crystal  theory  remark  modulus of elasticity [GPa]
amorphous In8Ge22As41Se29 (at.%)  ML-r2SCAN+rVV10  a learned potential made the glass  32.7
amorphous (Ta2O5)0.307(BaO)0.275(TiO2)0.235(GeO2)0.183  ML-r2SCAN+rVV10  a learned potential made the glass  75